Within ML-r2SCAN shifted to the HSE06 gap, Na2NbSF5 (No. 8) is found to have a direct optical absorption coefficient α at λ = 589 nm of 0.0 per μm.
LiLaMo2O8 (No. 82) was studied in ML-r2SCAN shifted to the HSE06 gap, where its direct optical absorption coefficient α at λ = 589 nm equals 0.0 per μm.
Within ML-r2SCAN shifted to the HSE06 gap + spin-orbit coupling, Th4H14PbI6N5 (P21/c) is found to have a direct optical absorption coefficient α at λ = 589 nm of 0.0 per μm.
Within ML-r2SCAN+U shifted to the HSE06 gap, Mn2U2O7 (Fd-3m) is found to have a direct optical absorption coefficient α at λ = 589 nm of 0.1 per μm.